Estimates, from a fitted model

For each compound: ML-estimated fusion temperature [K]; ML-estimated enthalpy of formation ΔH_f [eV/atom]; ML-estimated average atomic volume [Å³]; ML-estimated Debye temperature [K]; ML-estimated highest zone-centre phonon frequency [cm-1]
Mn<sub>5</sub>Sn<sub>3</sub> 1200 -0.11 17.6 294 252
CsCd<sub>2</sub>Cl<sub>3</sub> 680 -1.4 30 149 255
BPtGe 1200 -0.17 13.0 289 623
Rb<sub>6</sub>Lu<sub>2</sub>GaBr<sub>15</sub> 880 -2.0 35 132 230
Co6Sb2O 1400 -0.25 12.9 293 408
CoEuGeS<sub>4</sub> 1300 -1.1 22 266 417
potassium calcium bromide 920 -2.3 33 176 213
LuBr3 1200 -2.1 33 136 209
MgHo2O4 2400 -3.7 13.1 439 648
Nb<sub>0.9319</sub>Ta<sub>0.0491</sub>B<sub>2</sub> 3300 -0.74 9.0 827 811
GdCoSiO<sub>5</sub> 1800 -2.9 11.4 493 987
Y<sub>2</sub>Fe [I4/mcm, tetragonal] 1100 -0.03 25 217 183
silver hydride 700 0.19 11.3 233 1050
SeCdAu<sub>2</sub> 920 -0.23 21 130 179
Ir<sub>3</sub>OSSi<sub>2</sub> 1700 -0.9 14.2 312 671
I<sub>2</sub>O<sub>7</sub> 460 -0.14 14.4 275 910
Hf<sub>2</sub>BiCl<sub>11</sub> 670 -1.7 29 151 384
tellurium diiodide 540 -0.09 40 113 173
Hf<sub>3</sub>Si 2300 -0.60 19.6 270 345
SmP2Ru2 2000 -1.1 15.9 366 423
Ce<sub>26</sub>Ru<sub>8</sub>Bi<sub>9</sub> 1200 -0.69 29 143 188
Pd3Sb 1300 -0.48 16.1 213 201
ZnInGaTe<sub>4</sub> 1100 -0.47 31 197 209
Ga2Pd 980 -0.51 16.7 247 200
LaIr 1800 -0.65 23 165 160
Mn<sub>2.53</sub>Co<sub>0.05</sub>Al<sub>0.23</sub>O<sub>4</sub> 1700 -2.1 10.3 511 722
VSi<sub>3</sub> [I4/mmm, tetragonal] 1700 -0.31 13.2 743 442
Mg3AsBr3 1200 -1.4 25 286 280
Ba(GaSi)<sub>2</sub> 1200 -0.39 23 331 339
Tl<sub>2</sub>HgI<sub>4</sub> 550 -0.52 39 85.1 142
Eu<sub>3</sub>Co<sub>4</sub>Sn<sub>4</sub> 1300 -0.41 21 235 248
CaCr<sub>5</sub>FeO<sub>11</sub> 2000 -2.4 10.2 600 730